Neural-network predictions for materials that may not exist (not simulated directly):

[ML-r²SCAN] Zr5Mo3Cr4Si6 [Amm2]: elastic modulus (E) = 254 GPa
[ML-r²SCAN+rVV10] film of SrHCl(001) on AgCuS(010), fit 2: interfacial dipole shift = -0.12 eV
[ML-r²SCAN] Zr4Ru7Si6 [Im-3m]: density = 8.01 g/cm^3
[ML-r²SCAN+rVV10 shifted to the HSE06 gap] C15H17N3OW [P-1]: reciprocal dispersive power = 10.4
[ML-r²SCAN+rVV10] Ca3SbP [P2_1/c]: estimated energy gap including spin-orbit interaction = 1.15 eV
[ML-r²SCAN+rVV10 with HSE06 band edges] Sc2O2S(0001)/GeSb2Te4(0001) heterostructure: CBM of Sc2O2S relative to GeSb2Te4 = 1.77 eV
[ML-r²SCAN+rVV10] GeSbSi [Pnna]: sound velocity vT (shear mode) = 2.30 km s⁻¹
[ML-r²SCAN] Ba6Ta4O15 [P-1]: DOS at the Fermi level = 0.123 per eV per atom
[ML-r²SCAN] MoMg4O7 [C2/c]: stiffness matrix element C33 = 238 GPa
[ML-r²SCAN] Ba2AmTiO6 [P4/mmm]: lattice vibrational free energy at 600 K = -96 meV atom⁻¹
[ML-r²SCAN+rVV10] C2H7O2N3 [P-1]: estimated band gap volume deformation potential = 1.35 eV
[ML-r²SCAN] La21Sc11Zn28CuPt2 [I4/mmm]: ρλ along the worst axis = 49.2 ×10⁻¹⁶ Ω m²